Task: estimate the ML-r²SCAN+rVV10 result for glassy Zr₀.₈Al₀.₂O₁.₄₃N₀.₃₁ (remark: a learned potential made the glass).
Answer: dens. 5.18 g/cc

Task: estimate the ML-r²SCAN+rVV10 with HSE06 band edges result for monolayer PtS2 on Nb(100) (remark: this method failed a lab check).
Answer: Schottky barrier to the conduction band 2.01 eV

Task: estimate the ML-r²SCAN+rVV10 result for K₂Ba₂Ca₆S₃I₁₂ (R3̄m, No. 166).
Answer: estimated E_gap 3.42 eV

Q: What does ML-r2SCAN give for melt-quenched amorphous Co₆₀Fe₂₇B₁₃ (remark: a learned potential made the glass)?
A: The ΔE_form is 0.04 eV per atom.

Q: What does ML-r2SCAN give for amorphous SiO2/HfO2 with an oxide layer of 50% Ga and 50% Gd, at 3.6×10¹⁴ cations/cm² (remark: a learned potential made the glass; this method failed a lab check; the HfO2 is largely crystalline)?
A: The Vt shift is -0.207 V.

Task: estimate the ML-r2SCAN result for a neutral N vacancy in BeGeN2 (Pmc21) (N-rich).
Answer: defect formation energy 3.84 eV

Q: What does ML-r2SCAN give for the (105) surface of SrIr2Sb2 (I4/mmm)?
A: The work function φ is 3.42 eV.

Q: What does ML-HSE06 with spin–orbit coupling give for Si0.09375Ge0.90625/GaAs on GaAs(001) (remark: this method failed a lab check)?
A: The valence band discontinuity ΔEv (positive if higher in Si₀.₀₉₃₇₅Ge₀.₉₀₆₂₅) is 0.50 eV.